All results below come from a machine-learned surrogate that estimates what the named method would give; none is a calculation or measurement. Some random noise has been added.

For a system consisting of an interface holding Al impurities at 8.4e14 cm⁻² between ruthenium(0001) and C-terminated ditungsten carbide (110) (remark: not checked against measurements), the surrogate DFT (r2SCAN) relaxed interfacial work of separation is about 2.91 J m⁻².
Method: surrogate DFT (r2SCAN); property: impurity-modified work of separation; structure: the platinum(001)/hafnium silicate (100) junction incorporating O impurities at 2.6e14 cm⁻² (remark: not checked against measurements); value: about 0.78 J m⁻².
The surrogate r²SCAN+rVV10 functional places the work of separation (relaxed, with the impurity staying on whichever surface gives the lower energy) for a layer of copper(111) on a substrate of B-terminated tantalum diboride (0001) with Mg impurities at 8.1e14 cm⁻² sandwiched between them (remark: this method has passed no lab check, and failed one on pairs that react) at 2.6 J m⁻².
The surrogate r²SCAN+rVV10 value of the impurity-modified work of separation for the ruthenium aluminide (110)/lanthanum scandate (001) boundary decorated with a sheet density of 1.2e15 S atoms per cm² (remark: this method failed a lab check: a work of adhesion's change between two substrates) is 0.8 J m⁻².
We consider the palladium(001)/ruthenium dioxide (101) boundary decorated with C at 7.5 atoms per nm² (remark: this method has passed no lab check, and failed one on pairs that react), for which the surrogate r²SCAN+rVV10 film-substrate work of separation (including relaxation, with the impurity remaining on the surface where it is more stable) is 1.57 J m⁻².
The surrogate r²SCAN+rVV10 number for the separation energy per unit area (after relaxation, impurity kept on the side that minimizes the energy) of a layer of CuAu(101) on a substrate of tantalum carbide (001) with a sheet density of 1.0e15 S atoms per cm² sandwiched between them (remark: this method has passed no lab check, and failed one on pairs that react) is 1.4 J m⁻².
According to surrogate DFT (r2SCAN), the work of adhesion (energy per area to part the interface into relaxed surfaces, leaving the impurity where the energy is lower) for a layer of copper(111) on a substrate of iridium oxide (101) with Al at a coverage of 0.44 ML sandwiched between them (remark: not checked against measurements) equals 1.43 J m⁻².
Within surrogate r²SCAN+rVV10, the separation energy per unit area (after relaxation, impurity kept on the side that minimizes the energy) for a layer of silver(111) on a substrate of tantalum(V) nitride (011) with 6.2 B atoms per square nanometre sandwiched between them (remark: this method failed its lab check) comes to 1.1 J m⁻².
Turning to a film of scandium(0001) on B-terminated hafnium diboride (0001) with 5.0 C atoms per square nanometre at the interface (remark: this method has passed no lab check, and failed one on pairs that react), the surrogate r²SCAN+rVV10 relaxed interfacial work of separation amounts to 4.6 J m⁻².
Modelling hafnium(0001) bonded to polar orthorhombic hafnia-type zirconia(210) with 0.58 ML of H in between (remark: not checked against measurements) with surrogate DFT (r2SCAN), one finds that the interfacial work of separation is 1.8 J m⁻².
Method: surrogate DFT (r2SCAN); property: relaxed separation work (lower of the values for leaving the impurity on the film or on the substrate); structure: the rhenium(0001)/dimolybdenum nitride (001) junction incorporating Si at a coverage of 0.33 ML (remark: not checked against measurements); value: 2.83 J m⁻².
The table lists the surrogate DFT (r2SCAN) impurity-modified work of separation for the ruthenium aluminide (110)/baddeleyite-type hafnium oxide (111) stack with 4.1 atoms/nm² of F between the layers (remark: not checked against measurements) as 1.1 J m⁻².
We consider CuPd(110)/bixbyite-type indium oxide (110) with an amount of B equivalent to 0.58 ML between film and substrate (remark: not checked against measurements), for which the surrogate DFT (r2SCAN) work of separation (relaxed, with the impurity staying on whichever surface gives the lower energy) is about 1.4 J m⁻².
The surrogate r²SCAN+rVV10 functional places the interfacial work of separation for the interface between silver(111) and TaN-terminated ditantalum nitride (11-21) containing 7.8e14 S atoms per square centimetre (remark: this method has passed no lab check, and failed one on pairs that react) at about 0.6 J m⁻².
The relaxed adhesion energy (work per area to split the interface, minimized over which surface keeps the impurity) for gold(001) in contact with molybdenum dioxide (010) across an interface containing 6.8 S atoms per square nanometre (remark: this method has passed no lab check, and failed one on pairs that react), according to surrogate r²SCAN+rVV10, is 0.4 J m⁻².
Next is α-cristobalite-type silica(101) covered first with 7.3e14 atoms/cm² of Cl and then with silver(111) (remark: this method failed a lab check: a work of adhesion's change between two substrates), where surrogate r²SCAN+rVV10 puts the relaxed work of separation at 0.4 J m⁻².
Result for the sodium(110)/tin monoxide (001) junction incorporating 2.6 N atoms per square nanometre (remark: this method failed a lab check: a work of adhesion's change between two substrates), surrogate r²SCAN+rVV10 level, relaxed separation work (lower of the values for leaving the impurity on the film or on the substrate): 0.3 J m⁻².
